Estimates, from a fitted model

Table. ML-estimated bandgap [electronvolts].
Na₃BiF₆ (C2/m, No. 12): 4.88
BaGe3Se6 (P-3m1): 2.02
Cs₂SnI₅.₃Br₀.₇: 1.26
Sm₂O₂(CCs₂): 1.49
CaSn₂O₅: 3.96
K4BeCo3Ge9P11: 1.03
La₅Tm₁₁O₂₄ (P1, No. 1): 5.25
Hg₀.₉₉Al₀.₀₁O: 2.24
Bi₀.₉₈Sb₁.₀₂Te₃: 0.16
B₂CuO₇Yb₂ (Pba2, No. 32): 3.47
K₂.₈₈Cs₀.₁₂GdB₆H₂₄: 6.21
K₁₀Zn₄Sn₃.₆Si₀.₄Se₁₇: 2.19
Zn₄.₆FeSn₀.₄O₇: 2.66
KYb(PS₃)₂: 1.87
PdGaSe: 1.17
Ba₃PrB₃O₉: 5.53
Se₂NaCo: 0.87
KBa₂I₅: 4.86
Ce₀.₈₈Dy₀.₁₂O₁.₉: 3.16
Rh₀.₀₅Sr₀.₉₅MgGeO₄: 3.99
Dy₄Ti(SeS)₄: 0.43
CaFSbS₂: 1.47
Hf0.29Ti0.71Se2: 0.13
Zr₂PCl₅: 2.20